| formula | symmetry | system | theory | antisite pair formation energy (nearby sites) [eV] |
|---|---|---|---|---|
| hexagonal zirconium monoarsenide (ZrAs) | P6$_{3}$/mmc | As and Zr on each other's sites, charge: 0 | ML-DFT (r2SCAN) | 7.30 |
| CaPtN2 | I-42d | Ca and Pt on each other's sites, charge: 0 | ML-DFT (r2SCAN) | 2.85 |